Estimates for ideal, clean interfaces

| crystal | functional | remark | W_sep [J/m²] |
|---|---|---|---|
| Cmcm SrSn(001) on R-3 CaSnF6(01-12) | ML-estimated r2SCAN+rVV10 | this method failed a lab check: work of separation | 0.78 |
| SrCaSi(101) deposited on RuSb2(010) | ML-estimated r2SCAN+rVV10 | - | 1.6 |
| film of TiAl(101) on HfSi2(111) (C49 structure) | ML-estimated r2SCAN+rVV10 | this method has passed no lab check, and failed one on pairs that react | 3.2 |
| Sb2Te(0001) deposited on ThRh3(111) | ML-estimated r2SCAN+rVV10 | - | 2.29 |
| P4/mbm Ta3B2(110) on R-3m Ca2PI(10-14) | ML-estimated r2SCAN+rVV10 | this method failed a lab check: work of separation | 1.7 |
| ZrTe5(010) deposited on BaO2H2(001) | ML-estimated r2SCAN+rVV10 | this method failed a lab check: work of separation | 0.29 |
| RuP2(001) deposited on Ag2SeO4(001) | ML-estimated r2SCAN+rVV10 | - | 1.73 |
| P63/mmc Ti2GaN(0001) on Pm-3m TmAu(100) | ML-estimated r2SCAN+rVV10 | - | 3.73 |